Wherever a method is named below, the value is a machine-learned estimate of what it would give, not a calculation or measurement. Some random noise has been added.

Result for the C_B substitutional defect with S substituting for As as its nearest neighbour in BAs, surrogate HSE06 level, binding energy (neutral pair relative to its separate neutral parts, positive if bound): 0.71 eV.
For the defect-pair binding energy (all species neutral, positive for attraction) for an extra W atom between lattice sites paired with Ag substituting for Si at nearest-neighbour distance in HfSiO4, the surrogate HSE06 value is 8.7 eV.
Surrogate HSE06 puts the binding energy (separated minus paired, all defects neutral) for the nearest-neighbour configuration of the F-on-O substitution and the F_O substitutional defect in Y2O3 at 0.2 eV.
For zinc-blende BAs with the Hf-on-B substitution sitting right next to substitutional S on the As site, the complex binding energy (sum of the two neutral formation energies minus that of the neutral pair) at the surrogate HSE06 level of theory is 1.8 eV.
With exchange and correlation described by surrogate HSE06, the association energy (energy released on pairing, with all species neutral) for an interstitial Ag atom with the Bi-on-O substitution as its nearest neighbour in wurtzite ZnO is about 1.5 eV.
